Compound & Theory & Remark & Result \\
\hline
a-Hf$_{0.57}$La$_{0.28}$Si$_{0.15}$O$_x$N$_y$ (N/(N+O) = 0.34) & ML-r2SCAN with HSE06's shift & a learned potential made the glass; this method failed a lab check & predicted Tauc optical gap 3.72 eV \\
Ta$_2$AlC(0001) contact on hexagonal BN(0001) & ML-r2SCAN+rVV10 with HSE06 band edges & this method failed a lab check & electron barrier height 2.33 eV \\